Predictions of a model fitted to DFT for possibly hypothetical materials (not simulated directly).

* B2 Mo1 Ru5 Zr2 in #127: ML-r2SCAN sunlight absorbed by an opaque piece 42.9 %
* Fe7Sn in P1: ML-r2SCAN sunlight absorbed by an opaque piece 38.2 %
* Mg1 Rh1 Ti2 in #160: ML-r2SCAN+rVV10 sunlight absorbed by an opaque piece 42.7 %
* Ag1 Ge1 Sm1 in #189: ML-r2SCAN sunlight absorbed by an opaque piece 50.4 %
* Au3 Bi1 In4 Ir16 Sc4 Y6 in #99: ML-r2SCAN sunlight absorbed by an opaque piece 40.7 %
* Nb3 V1 Zr8 in #71: ML-r2SCAN sunlight absorbed by an opaque piece 36.9 %
* Al3 Zn1 in #12: ML-r2SCAN sunlight absorbed by an opaque piece 10.8 %
* Cs3 Mo1 Nb2 Tl12 Zn4 in #65: ML-r2SCAN sunlight absorbed by an opaque piece 42.4 %
* Zr5AlFe5Sn6 in Amm2: ML-r2SCAN sunlight absorbed by an opaque piece 46.2 %
* Al3 Au15 Hg13 Pd9 Zr2 in #166: ML-r2SCAN sunlight absorbed by an opaque piece 32.3 %
* YbPtSb in F-43m: ML-r2SCAN sunlight absorbed by an opaque piece 61.4 %
* YW13 in P-1: ML-r2SCAN sunlight absorbed by an opaque piece 38.7 %
* Cs5 P2 Pt3 Sn1 in #47: ML-r2SCAN sunlight absorbed by an opaque piece 67.3 %
* As6 Mn3 Mo1 S18 in #6: ML-r2SCAN sunlight absorbed by an opaque piece 66.9 %
* Mn1 Ti5 in #123: ML-r2SCAN sunlight absorbed by an opaque piece 43.0 %
* Ca1 Ge1 Si1 in #198: ML-r2SCAN sunlight absorbed by an opaque piece 51.4 %
* C3 La2 N5 in #127: ML-r2SCAN sunlight absorbed by an opaque piece 61.9 %
* Zr4Sb5Al in R3m: ML-r2SCAN sunlight absorbed by an opaque piece 50.5 %
* Ac4 Au3 Rh1 in #25: ML-r2SCAN sunlight absorbed by an opaque piece 41.4 %
* Hf3TaGe2C2 in P3m1: ML-r2SCAN sunlight absorbed by an opaque piece 44.7 %
* Ca3Rh2Ir7 in R-3m: ML-r2SCAN sunlight absorbed by an opaque piece 30.6 %
* PdCu2Au in I4/mmm: ML-r2SCAN sunlight absorbed by an opaque piece 32.3 %
* Cr2 Rh9 W1 in #160: ML-r2SCAN sunlight absorbed by an opaque piece 28.9 %
* Ga5 Pt3 Zr2 in #72: ML-r2SCAN sunlight absorbed by an opaque piece 46.1 %
* As6 Ni5 P4 Sr5 in #1: ML-r2SCAN sunlight absorbed by an opaque piece 56.7 %
* ordered Mg1.5Zn0.5Pt in #123: ML-r2SCAN sunlight absorbed by an opaque piece 20.8 %
* Bi4OS2 in Cmmm: ML-r2SCAN sunlight absorbed by an opaque piece 53.1 %
* Ga1 Ge2 In3 Ir3 in #189: ML-r2SCAN sunlight absorbed by an opaque piece 43.1 %
* WCrCuGa in F-43m: ML-r2SCAN sunlight absorbed by an opaque piece 44.4 %
* In3 Pd10 in #176: ML-r2SCAN sunlight absorbed by an opaque piece 34.8 %
* Cu3 Ga8 Hf2 V1 in #160: ML-r2SCAN sunlight absorbed by an opaque piece 42.0 %
* Ca2 Sr2 Zn3 in #12: ML-r2SCAN sunlight absorbed by an opaque piece 29.7 %